Values estimated by a neural network for known or invented materials (not simulated directly):

Compound	Symmetry	Case	Functional	Remark	Result
cubic CsAu(110) on a monoclinic NdSe2(100) substrate, coincidence cell 2	-	-	ML-r²SCAN+rVV10	this method failed a lab check	work of separation 0.6 J/m^2
SiSe3	C2/m	(20-1) surface	ML-r2SCAN	-	ionization energy 5.8 eV
defect chalcopyrite ZnIn2Te4(100)/orthorhombic CsS(010) stack	-	-	ML-r²SCAN+rVV10 with HSE06 band edges	-	valence-band offset (ZnIn2Te4 minus CsS) -0.4 eV
amorphous Ca0.7Ge0.24La0.06Ox	-	-	ML-r²SCAN+rVV10	a learned potential made the glass	mass per unit volume 3.7 g/cm3
RuGa/β-Ga2O3(001) interface	-	-	ML-r²SCAN with HSE06 band edges	this method failed a lab check	barrier height ΦBn 0.8 eV
BiCrCuSe4	No. 74	-	ML-HSE06	-	predicted band gap Eg 0.0 eV
ZnMgS (18.75% Zn)/Ge interface, (001) orientation, at the in-plane lattice constant of GaAs	-	-	ML-HSE06 + spin-orbit coupling	this method failed a lab check	valence-band offset (Zn0.1875Mg0.8125S minus Ge) -2.4 eV
SrSeO3	No. 62	-	ML-r2SCAN	-	r2SCAN-BTE orientationally averaged lattice thermal conductivity at room temperature in the isotopically pure limit 3.0 W m-1 K-1